Surrogate-model predictions

Crystal, Method, Remark, Work of separation W_sep [J/m²]
Li₃PO₄(110)/CuZn(110) interface, ML-estimated r2SCAN+rVV10, this method failed a lab check: a work of adhesion's change between two substrates, 0.48
orthorhombic YSi(010) on top of trigonal La₂O₃(011̄1), ML-estimated r2SCAN+rVV10, this method failed a lab check: work of separation, 1.31
marcasite-type CuSe₂(010) on top of hexagonal Ru(101̄0), ML-estimated r2SCAN+rVV10, -, 2.99
hexagonal Ru(0001) on top of wurtzite-derived Mg₂PN₃(100), ML-estimated r2SCAN+rVV10, this method failed a lab check: work of separation, 1.85